Every entry in this file is a machine-learned estimate of what the listed functional would return, not a calculated or measured result. Some random noise has been added.

The impurity-modified work of separation that ML-r²SCAN+rVV10 assigns to the ruthenium aluminide (110)/titanium carbide (001) interface after the addition of S at 0.58 monolayer coverage (remark: this method has passed no lab check, and failed one on pairs that react) is about 0.3 J/m².
The ML-r2SCAN meta-GGA value of the film-substrate work of separation (including relaxation, with the impurity remaining on the surface where it is more stable) for rhenium(0001) in contact with Ta-terminated ditantalum boride (001) across an interface containing an amount of C equivalent to 1/2 ML (remark: not checked against measurements) is 4.9 J/m².
Our ML-r²SCAN+rVV10 estimate of the film-substrate work of separation (including relaxation, with the impurity remaining on the surface where it is more stable) for the lead(111)/lanthanum oxyorthosilicate (100) interface after the addition of 5.7 C atoms per square nanometre (remark: this method failed a lab check: a work of adhesion's change between two substrates) is 0.2 J/m².
For reference, the ML-r2SCAN meta-GGA relaxed work of separation (cost per unit area of detaching the film, with the impurity on the more favourable face) for the scandium(0001)-on-TaN-terminated ε-TaN-structured tantalum nitride (0001) interface carrying F at a dose of 4.3e14 cm^-2 (remark: not checked against measurements) is 4.1 J/m².
Property: relaxed separation energy per unit area; system: the aluminum(001)/Ti-terminated titanium diboride (0001) interface after the addition of 9.5e14 H atoms per square centimetre (remark: this method has passed no lab check, and failed one on pairs that react); ML-r²SCAN+rVV10 value: 2.1 J/m².
